A Fe substitutional on Zn in As2 Sr1 Zn2 [Pnma] (at the chemical potential limit most favorable to the defect) was studied in ML-r2SCAN with HSE06 band edges (remark: further charges may be stable), where its defect formation energy E^f for a mid-gap Fermi level equals 0.49 eV.